Neural-network predictions for known or invented materials (not calculations)

According to ML-r2SCAN, paired Y-on-Ag and Ag-on-Y antisites in Y6AgGa5 in Cmmm, no. 65 (charge: 0) has an energy to exchange two nearby atoms of 1.4 eV. At the ML-r2SCAN+rVV10 level, non-crystalline In29.8Ti6.7Zn2.7O60.8 (remark: a learned potential made the glass) shows a formation energy of -2.1 eV/atom. According to ML-r2SCAN+rVV10, Sb(0001) on top of Al-terminated Nb2AlC(0001) (remark: this method failed a lab check) has a work of separation of 1.1 J/m². At the ML-HSE06 + SOC level, In0.5Ga0.5As0.9375Sb0.0625/In0.5Al0.4375Ga0.0625As on InP(001) (remark: this method failed a lab check) shows a hole barrier from the first layer into the second of 0.3 eV. According to ML-r2SCAN, quasi-harmonic to first order, PdRuMoO6 in Pnnn, no. 48 has a mean linear thermal expansion at 300 K by r2SCAN of 5 10⁻⁶/K. At the ML-r2SCAN level, Ta4Ge in P21/c, no. 14 shows a shear modulus of 74 GPa. At the ML-HSE06 level, Y3MnAlS7 in P63 shows an electronic permittivity of 6.2. At the ML-r2SCAN+rVV10 level, non-crystalline CSeH (atomic ratio C:Se:H = 34:31:35, 2.101 g/cc) (remark: a learned potential made the glass) shows a formation energy of 0.1 eV/atom. At the ML-r2SCAN+rVV10 level, Fr2LiLaBr6 in Fm-3m, no. 225 shows a formation energy of -2.1 eV/atom. At the ML-HSE06 level, MgSrTe2 in I-42d, no. 122 shows a predicted band gap of 2.9 eV. According to ML-r2SCAN+rVV10, amorphous Sn51Fe25In24 oxide (remark: a learned potential made the glass) has a density of 6.4 g/cm³. According to ML-r2SCAN+rVV10, a two-layer Nb3GaTe6 slab (remark: this method failed a lab check) has a work of separation of 0.34 J/m². At the ML-PBEsol level, the (103) surface plane of Y2BP3 in Pnma, no. 62 shows a work function of 4.1 eV. According to ML-r2SCAN, the (100) surface of Cs2ZnSnSeO3 in C2/m has a surface energy of 0.2 J/m2. At the ML model of a dielectric-dependent hybrid + SOC level, the LaInO3/BaxPb1−xSnO3 (x = 0.5) heterojunction grown on KNb0.75Sb0.25O3(001) (remark: this method failed a lab check) shows a hole barrier from the first layer into the second of 0.1 eV. According to ML-HSE06 + SOC, Al0.1875Ga0.8125P/AlAs0.6875P0.3125 on GaP(110) (remark: this method failed a lab check) has a hole barrier from the first layer into the second of -0.1 eV. At the ML-r2SCAN+U level, neodymium ruthenate (Nd2Ru2O7) in I41/a, no. 88 (remark: without LO-TO splitting) shows a highest zone-center phonon frequency of 677 cm-1. At the ML-r2SCAN+rVV10 level, a-Ti0.66Zr0.25Si0.09O2 (remark: a learned potential made the glass) shows a Young's modulus of 121 GPa. According to an ML model of a dielectric-dependent hybrid + SOC, the SrSnO3/KTaxNb1−xO3 (x = 0.5) heterojunction grown on PbSn0.75Ti0.25O3(001) (remark: this method failed a lab check) has an electron barrier from the first layer into the second of -0.5 eV. At the ML-r2SCAN level, crystalline NiTi on amorphous HfO2 with 2 O/nm² between them (remark: a learned potential made the glass; this method failed a lab check) shows an effective work function of 3.8 eV. At the ML-r2SCAN+rVV10 level, R-3m PdCoO2(01-12) on P63/mmc MnTe(0001) (remark: this method failed a lab check) shows a work of separation of 0.8 J/m². According to ML-r2SCAN and r2SCAN+rVV10, Cs2Hg3Te4 in Ibam has a static dielectric constant of 17. According to ML-r2SCAN, the (110) surface plane of Ni2Zn5 in P4/mbm, no. 127 has a work function of 4.4 eV. According to ML-r2SCAN+rVV10 with HSE06 band edges, Hg on Sn's site in HgIn2SnP4 in I-42m (remark: further charges may be stable) has a transition level above valence band (+1/0) of 0.1 eV.